Source of all values: a machine-learned model estimating the named method's output, not calculations or measurements. Some random noise has been added.

Estimated segregation energy per atom (most stable interface position minus a position inside the semiconductor) for In on the Si sublattice at an interface site in the Zr6FeAl2 (relaxed from COD 8104156)/Si(100) stack (remark: an idealized interface) (ML-predicted DFT-r2SCAN): about -1.41 eV.
Property: segregation energy (final minus initial energy as the dopant leaves the semiconductor interior for the best interface site); system: PtZn on SiGe(110) with the Sb_Si substitutional defect at the interface (remark: an idealized interface); ML-predicted DFT-r2SCAN value: -0.8 eV.
At the ML-predicted DFT-r2SCAN level, the interfacial dopant segregation energy for substitutional C placed at the Pd3P-on-SiGe(100) interface (remark: an idealized interface) is -0.4 eV.
With exchange and correlation described by ML-predicted DFT-r2SCAN, the solute segregation energy (energy with the dopant at its preferred interface site less that with it in the semiconductor) for Zr on Si(111) with Ge at a site normally held by Si at the interface (remark: an idealized interface) is 0.21 eV.
The ML-predicted DFT-r2SCAN energy of segregation (dopant at the optimal interface site minus dopant in the semiconductor) for an interface between Pt (fcc) and Si(111) containing the Co_i defect (remark: an idealized interface) is -2.1 eV.
Question: For an interface between NiSb (NiAs type) and Si(100) containing a single P atom replacing Si (remark: an idealized interface), what is the bulk-to-interface transfer energy (dopant energy at the best interface site minus that in the semiconductor) in ML-predicted DFT-r2SCAN? Answer: -1.26 eV.
